Compound, Space group, Case, Method, Specific surface energy [J/m^2]
BaTiSi3O9, P-6c2, (0001) surface, ML-r2SCAN meta-GGA, 1.61